Crystal & Symmetry & System & Method & Remark & Result \\
\hline
erbium gadolinium oxide (Er2GdO2) & I4/mmm & neutral oxygen monovacancy (V_O), O-rich & ML-r²SCAN & - & ΔEf 6.71 eV \\
Nb-Au compound Nb5Au3 & Cmmm & - & ML-r²SCAN & - & estimated band-gap energy 0.00 eV \\
sodium cobalt germanide (NaCo5Ge3) & Cmcm & - & ML-r²SCAN & - & G-modulus 51 GPa \\
AgEu3Li3As3F4 & F222 & (0 1 1) slab & ML-RPBE & - & RPBE Ead(OH) -0.64 eV \\
Ga7FeSi14Ir12 & P4/mmm & - & ML-r²SCAN & - & compression modulus 204 GPa \\
Ba-Ca compound Ba5Ca2 & I4/mmm & (1 0 5) slab & an ML model of the study of adsorption in HSE06+D4 (starting from r²SCAN's structures) & - & HSE06+D4 adsorption energy of hydrogen -0.83 eV \\
glassy Hf0.56La0.36Y0.08O1.78 & - & - & ML-r²SCAN & a learned potential made the glass & total dielectric constant (electronic + ionic) 21.4 \\
LaTa2O5N & P21 & interstitial H & ML-HSE & further charges may be stable & E(+1/0) - E_VBM 3.49 eV \\
glassy Ta0.63Nb0.24La0.13O2.37 & - & - & ML-r²SCAN+rVV10 & a learned potential made the glass & Young's modulus E 81 GPa \\
AlAs (aluminum arsenide) & F-43m & (1 1 0) slab & ML-r²SCAN & - & ionization potential 5.61 eV \\
crystalline Ta3ZrN4 in contact with a-HfSiO4, with 4.5 O/nm² at the interface & - & - & ML-r²SCAN & a learned potential made the glass; this method failed a lab check & effective metal work function 4.86 eV \\
Al2ZnP2S & Imm2 & (1 5 2) slab & ML-r²SCAN+rVV10 & - & ionization potential 6.02 eV \\